{"compound": "Pd3S(110) on top of Pt2Si(112), lattice match 3", "method": "ML-r²SCAN+rVV10", "remark": "this method failed a lab check", "work of separation [J/m²]": 2.75}
{"compound": "K3Ac2YB4S12", "space_group": "C2/m, no. 12", "system": "Mg replacing Ac", "method": "an ML model of the study of a defect (r²SCAN+rVV10, against HSE06's band edges)", "remark": "further charges may be stable", "defect's formation energy in mid-gap, under the growth that favours it [eV]": 0.73}
{"compound": "Rb6Ca3V4As2O21", "space_group": "P1, no. 1", "method": "ML-DFT (r2SCAN)", "hole mass [m_e]": 22.4}
{"compound": "PbS(100) on top of MgTe(10-10), lattice match 2", "method": "ML-r²SCAN+rVV10", "remark": "this method failed a lab check", "work of separation [J/m²]": 0.44}